Machine-learning estimates, not calculations

| Compound | Symmetry | Case | Theory | Remark | Result |
|---|---|---|---|---|---|
| low quartz (silica) | - | N interstitial neighboring Si-site Ga | ML-hybrid DFT (HSE06) | - | complex binding energy for Ga_Si⁰ + Nᵢ⁺² → (Ga_Si–Nᵢ)⁺² (> 0 is attractive) 1.86 eV |
| theta-aluminum oxide | #12 | Al-site Si neighboring O-site I | ML-hybrid DFT (HSE06) | - | complex binding energy for I_O⁺¹ + Si_Al⁻¹ → (I_O–Si_Al)⁰ (> 0 is attractive) 1.93 eV |
| monoclinic IGZO | #10 | Ga-site Zr neighboring O-site Se, modeled as an ordered alloy | ML-estimated hybrid DFT (HSE06) | shallow levels aren't counted | trap level Et − Ev (+2/+3) 0.57 eV |
| monoclinic HfO2 | P21/c | C on O's site next to Fe on Hf's site | estimated hybrid DFT (HSE06) | - | complex binding energy for C_O⁺⁵ + Fe_Hf⁻¹ → (C_O–Fe_Hf)⁺⁴ (> 0 is attractive) 3.31 eV |